Read every value below as a machine-learned estimate of what the stated method would give, not as a calculation or measurement. Some random noise has been added.

Result for the Na_{Ge}–Fe_{Ge} complex in Ge, ML-predicted HSE06 level, complex binding energy (neutral defects, isolated defects minus complex): about 1.49 eV.
The ML-predicted HSE06 vacancy-dopant cluster binding energy (amount by which the neutral cluster lies below all its isolated neutral parts) for a vacant site bordered by two Mg and one Be in substitutional positions in diamond cubic Si (Fd-3m) is 5.2 eV.
In the case of interstitial Li held at the TeV cluster in diamond-cubic Ge (Fd-3m) (remark: all defects neutral), the interstitial trapping energy from ML-predicted HSE06 is 1.6 eV.
ML-predicted HSE06 | a vacancy of O next to Te on O's site in HfSiO4 (I41/amd) | E_b (energy cost of separating the pair) for neutral defects | 1.10 eV
If you need the pairing energy (positive if bound) for neutral defects for a defect pair of interstitial W and O replacing Se in zinc(II) selenide, ML-predicted HSE06 gives about 1.3 eV.
